Crystal, Symmetry, Method, Plasma frequency ωp [eV]
NiPt4Te8, P3m1, ML-r2SCAN, 3.2
MgZr4Rh5, P4/mmm, ML-r2SCAN, 4.7
Ti3Pd4P4, Pm, ML-r2SCAN, 1.0
V4Ta3Cu, P-1, ML-r2SCAN, 3.0
Zn4Ge8Ru9Rh3, I4/mcm, ML-r2SCAN, 2.9
Hf2AuZn2, P4/mbm, ML-r2SCAN, 3.2
Ba3Pd2Ga3, Cmcm, ML-r2SCAN, 2.7
Sr3Ir4Zn4, Immm, ML-r2SCAN, 2.9